| Compound | Symmetry | Method | Result |
|---|---|---|---|
| In0.125Ga0.875As/Al0.125Ga0.875As0.1875Sb0.8125 on InP(001) | - | ML-HSE06 + spin-orbit coupling | predicted band gap of Al0.125Ga0.875As0.1875Sb0.8125 0.78 eV |
| BiCu3Se3 | R-3 | ML-r²SCAN | mean atomic volume 21.5 Å³/atom |